Surrogate-model predictions

| crystal | method | remark | work of separation [J/m²] |
|---|---|---|---|
| PtSi(210) covered by Pb(111) | ML-predicted r2SCAN+rVV10 | this method has passed no lab check, and failed one on pairs that react | 1.35 |
| cubic Ir(110) grown on orthorhombic Mo₂C(010) | ML-predicted r2SCAN+rVV10 | - | 5.38 |
| orthorhombic Pd₃S(111) grown on cubic NbC(100) | ML-predicted r2SCAN+rVV10 | - | 2.72 |
| rhombohedral IrF₃(10-11) grown on orthorhombic Ge₂ON₂(010) | ML-predicted r2SCAN+rVV10 | - | 1.88 |
| hexagonal Y₅Ge₃(0001) grown on SiO₂(101) (P4₁2₁2) | ML-predicted r2SCAN+rVV10 | this method failed a lab check: work of separation | 3.3 |
| fcc Pd(111) grown on cubic NaBr(100) | ML-predicted r2SCAN+rVV10 | this method failed a lab check: work of separation | 0.65 |
| β′-NbRu(101) grown on monoclinic In₂Ge₂O₇(110) | ML-predicted r2SCAN+rVV10 | this method failed a lab check: work of separation | 2.6 |
| Fm-3m Cu(111) on I4/mcm Ta2Ni(110) | ML-predicted r2SCAN+rVV10 | - | 4.61 |